Compound & Symmetry & Theory & Remark & Predicted VBM–CBM gap [eV] \\
\hline
BiMg$_2$Se$_3$F & #146 & ML-hybrid DFT (HSE06) & - & 1.9 \\
SrAt$_2$O$_4$ & #57 & ML-hybrid DFT (HSE06) & - & 2.2 \\
VIn$_3$Ni$_3$O$_{11}$ & #1 & ML-HSEsol & - & 1.5 \\
Nd$_3$TeAsS$_5$ & #161 & ML-hybrid DFT (HSE06) & 4f levels left out & 1.8 \\
RaLi$_4$Mg$_2$Sn$_4$ & #216 & ML-hybrid DFT (HSE06) & - & 0.0 \\
Ba$_4$Fe$_{15}$CO$_{40}$ & #25 & ML-hybrid DFT (HSE06) & - & 1.4 \\
NaZnSi$_2$F$_{11}$ & #12 & ML-hybrid DFT (HSE06) & - & 9.1 \\
ordered In$_{0.5}$Ga$_{1.5}$O$_3$ & #33 & ML-hybrid DFT (HSE06) & - & 3.7 \\